Calculated results with some random noise added

Crystal; Space group; Case; Functional; Binding energy when E_F lies at the conduction band's bottom [eV]
HfZrO4; Pc; Y on Hf's site next to Y on Hf's site, an ordered alloy; approximate HSE06; -0.42